- BaAgAsS3 (space group C2/m), (010) face: ML-r2SCAN surface energy 0.35 J/m2
- Ni12Al3Si (space group P4/mmm), (112) surface: ML-r2SCAN surface energy 2.20 J/m2
- LaOF (space group Pnma), (010) face: ML-r2SCAN surface energy 0.82 J/m2
- MnSn (space group Pnma), (211) face: ML-r2SCAN surface energy 0.76 J/m2